Learned estimates of DFT results (not first-principles results).

| crystal | space group | case | method | remark | result |
|---|---|---|---|---|---|
| zinc titanium oxide glass (Ti/(Zn+Ti) = 0.41) | - | - | ML-r²SCAN+rVV10 | a learned potential made the glass | mass density 4.86 g/cc |
| tetragonal BiMg2Sc | P4/mmm, No. 123 | - | ML-r²SCAN, quasi-harmonic to first order | - | mean linear thermal expansion coefficient at 300 K from r2SCAN 19.5 ppm/°C |
| Y3Ga5O12 | Ia-3d | (110) surface, from the bulk band edges | ML-HSE06 | - | E_vac − E_VBM 7.94 eV |
| amorphous Si62Zr17H14C7 at 2.765 g/cm³ | - | - | ML-r²SCAN | a learned potential made the glass | ε(0) 19.9 |